{"formula": "CuS₃Zn₂", "sg": "Ibam", "case": "(001) slab", "xc": "ML-r²SCAN", "work function [eV]": 6.06}